# Learned estimates of DFT results for possibly hypothetical materials (not calculations)

At the ML-DFT (r2SCAN) level, BaCuInP2(010) [C2/m, monoclinic] (from the bulk band edges) shows an ionization potential (IP) of 3.4 eV.
At the ML-DFT (r2SCAN) level, O5SnTi2(010) [P-1, triclinic] (from the bulk band edges) shows an ionization potential (IP) of 5.0 eV.
According to ML-DFT (r2SCAN), Cs2NaO3Tl(001) [P21/c, monoclinic] (from the bulk band edges) has an ionization potential (IP) of 3.6 eV.
At the ML-DFT (r2SCAN) level, Al2F8Ra(20-1) [C2/m, monoclinic] (from the bulk band edges) shows an ionization potential (IP) of 10.0 eV.
At the ML-r²SCAN+rVV10 level, the (011) surface of BaTl6B2Au2S8 [P21/c] (from the bulk band edges) shows an ionization potential (IP) of 4.8 eV.
According to ML-hybrid DFT (HSE06), F3KZn(100) [Pm-3m, cubic] (from the bulk band edges) has an ionization potential (IP) of 7.4 eV.
According to ML-r²SCAN+rVV10, the (001) surface of MgPSe2C [C2/m] (from the bulk band edges) has an ionization potential (IP) of 5.8 eV.
At the ML-r²SCAN+rVV10 level, As2BaCa2(10-10) [P-3m1, trigonal] (from the bulk band edges) shows an ionization potential (IP) of 3.2 eV.
At the ML-DFT (r2SCAN) level, CaO6PdSe(11-23) [P312, trigonal] (from the bulk band edges) shows an ionization potential (IP) of 7.3 eV.
According to ML-DFT (r2SCAN), AsCuHgS3(010) [Cc, monoclinic] (from the bulk band edges) has an ionization potential (IP) of 5.5 eV.
At the ML-hybrid DFT (HSE06) level, Mg3O5Sn(10-1) [C2/m, monoclinic] (from the bulk band edges) shows an ionization potential (IP) of 6.8 eV.
At the ML-r²SCAN+U level, F6GaMnTl(0001) [P312, trigonal] (from the bulk band edges) shows an ionization potential (IP) of 5.8 eV.
According to ML-DFT (r2SCAN), Ag2BaO4Si(120) [I-4, tetragonal] (from the bulk band edges) has an ionization potential (IP) of 4.6 eV.
At the ML-DFT (r2SCAN) level, Ga2N4Sr3(110) [C2/c, monoclinic] (from the bulk band edges) shows an ionization potential (IP) of 2.5 eV.
According to ML-r²SCAN+U, In2Mn5O40P10Rb3(1-12) [P-1, triclinic] (from the bulk band edges) has an ionization potential (IP) of 7.3 eV.
At the ML-r²SCAN+rVV10 level, C22H24Cd2N6O14(110) [P-1, triclinic] (from the bulk band edges) shows an ionization potential (IP) of 6.4 eV.